Estimated by a model fitted to DFT

| compound | case | functional | remark | result |
|---|---|---|---|---|
| quartz-type GeO2 | Ca on Ge's site next to Y on Ge's site | estimated HSE06 | shallow levels aren't counted | -1/-2 level, VBM-referenced 3.4 eV |
| polar orthorhombic HfO2 | nearest-neighbour configuration of Nb on the Hf sublattice and F at a site normally held by O | ML-estimated HSE06 | shallow levels aren't counted | location of ε(-3/-4) above the valence band edge 5.74 eV |